Estimates, from a fitted model

For each compound: ML-estimated band-gap energy [eV]; ML-estimated bulk modulus [GPa]; ML-estimated formation enthalpy [eV/atom]
Fe0.33V0.95Zr0.05Se2 is 0.40 68 -0.81
Ag2 Ge1 Sr1 Te4 is 0.83 32.1 -0.55
Cd$_{0.06}$In$_{0.94}$Te$_{0.05}$As$_{0.95}$ is 0.56 58 -0.27
Li0.1Ni0.9O is 3.82 180 -1.33
Ga$_{0.0003}$Si$_{0.046}$Sn$_{0.0087}$Ge$_{0.945}$ is 0.71 73 -0.01
MnPb$_2$O$_5$ (manganese lead oxide) is 1.37 100 -1.44
Na$_{0.85}$Li$_{0.15}$TbS$_2$ (sodium lithium terbium sulfide) is 3.51 47.2 -2.08
Zn$_2$Sn$_5$As$_6$ (zinc tin arsenide) is 0.57 55 -0.16
B2 Ce8 S17 Si1 is 2.21 69 -1.99
As8 Ba3 Ca6 Ga2 is 0.98 43.7 -1.18
Na$_{1.7}$Ag$_{0.3}$ZnGeSe$_4$ is 2.27 30.0 -0.78
Bi2 Ca1 O6 is 2.48 89 -1.50
MnV3.8Cr0.2AgS8 is 0.62 92 -0.96
SbAsSeSn is 0.44 37.9 -0.21
As1 Mg1 O1 Y1 is 2.07 87 -2.31
Sc(AgSe)3 is 0.86 58 -0.74
Ho2Ti3Cr2Pb6O18 is 2.45 105 -2.44
SmBiSe$_3$ (samarium bismuth selenide) is 0.48 52 -1.20
Dy$_{1.8}$Lu$_{0.2}$Ge$_2$O$_7$ is 5.29 151 -2.92
Ga1 Li1 O10 Te4 is 3.91 46.0 -1.42
Cs2Ca3(V2O7)2 (P212121) is 3.01 36.7 -2.76
BaNd$_{0.3}$Eu$_{0.7}$FeCuO$_{5.08}$ is 1.78 113 -2.38
Mg$_2$Sn$_{0.58}$Ge$_{0.42}$ (magnesium tin germanide) is 0.44 47.1 -0.32
Na4Si19N4 is 1.20 81 -0.14
Tm0.85Y0.15Cu3Te3 is 0.30 54 -0.64
As1 Bi1 Cl1 Er1 O4 is 2.58 79 -2.18
Zn3AsN (I4/mcm) is 0.81 100 -0.16
LiLa2IO6 is 3.84 83 -2.54
Au$_4$SnO$_8$ (gold tin oxide) is 1.75 104 -0.45
Y2EuBiO6 (P21/c) is 2.78 128 -3.19
N1 O3 Tm3 is 3.21 153 -3.39
RbCe$_{0.1}$La$_{0.9}$GeS$_4$ is 3.13 26.0 -1.54